Estimates, from a fitted model

Columns: ML-estimated elastic constant C13 [GPa]; ML-estimated Debye temperature θ_D [kelvin]; ML-estimated melting temperature T_m [K]; ML-estimated heat conductivity [W m⁻¹ K⁻¹]; ML-estimated Young's modulus [gigapascals]
Cd₀.₉₅Sb₀.₀₅O: 108 332 1562 4.4 117
MgPt2: 116 268 1817 43 173
Al₀.₉₆Sc₀.₀₄N: 113 917 2561 27 292
In₃Ag₃Ir₄Se₆S₆: 64 195 1268 1.4 67
V₂S₂O₃: 17.1 329 927 2.9 61
SrNi₂As₂O₈: 50 399 1551 3.0 105
CS: 2.33 137 217 7.1 6.7
CrC2: 106 746 1901 29 285
BrFMn: 20.3 235 1028 2.3 42.3
Sr7Pr2Au3: 19.0 134 928 1.4 23.8
Mg0.95Cu0.05O2H2: 9.5 570 995 11 86
Na4Y3ZnF15: 42.5 365 1039 2.0 67
TiCu₂: 88 372 1299 31 145
SiHgO₃ [R3̄c]: 77 315 1069 3.8 96
F₆PdTl₂: 22.3 166 733 1.1 29.3
Lu₂TeO₂ [P3̄m1]: 52 270 2244 4.0 117
Sr(HS)₂: 12.1 236 812 3.9 26.7
CsAs3: 9.5 131 812 1.0 16.8
W₅SnSi₂ [I4/mcm]: 167 355 2167 12 288
ZnFe2Ag2O5: 103 345 1374 3.3 116
F₂: 2.73 157 78.0 2.3 8.9
AgIn₀.₆Bi₀.₄Se₂: 46.2 169 1022 0.37 45.9
CoPO₃: 64 486 1319 4.1 120
Tm₂Te₃: 24.1 190 1809 1.5 58